Values estimated by a neural network (not simulated directly):

an ML model of the study of a defect (r2SCAN, against HSE06's band edges) run on Al2CS (space group I-42d), Si on Al's site (remark: further charges may be stable) finished: formation energy of the defect with the Fermi level at mid-gap, under growth conditions that favour it = 0.29 eV
ML-r2SCAN with HSE06 band edges run on HfNi2Ga–Si (001) interface (remark: this method failed a lab check) finished: Schottky barrier height for electrons = 0.40 eV